# Estimates from a network trained on simulations for materials that may not exist (not first-principles results)

Compound & Symmetry & System & Theory & Result \\
\hline
Ge53Te & F-43m & - & ML-DFT-LDA & rigidity modulus 45.4 GPa \\
orthorhombic LiTa$_6$O$_{15}$ & No. 26 & - & ML-r2SCAN meta-GGA & bulk modulus K 184 GPa \\
tetragonal lithium hexafluorohafnate (Li$_2$HfF$_6$) & No. 136 & - & ML-r2SCAN meta-GGA & static dielectric constant 7.9 \\
orthorhombic Ca$_2$NiPr & No. 69 & - & ML-r2SCAN meta-GGA & plasma frequency 2.50 eV \\
triclinic NaCsZn$_4$Sc$_2$O$_8$ & No. 2 & - & ML-GGA-PBEsol & estimated band gap E$_g$ 2.18 eV \\
Zr$_3$Cu$_4$Si$_2$/GaSb (100) contact & - & - & ML-r2SCAN meta-GGA & interfacial energy γ 0.61 J/m² \\
tetragonal Ba$_8$ZrGe$_7$O$_{24}$ & No. 107 & oxygen diffusion via vacancies, ion charge: -2, path: the easiest & ML-r2SCAN on a learned potential's paths & migration barrier 0.81 eV \\
Pd & Fm-3m & dilute Ti solute & ML-r2SCAN meta-GGA & ΔH$_{sol}$ (elemental solute reference) -3.23 eV \\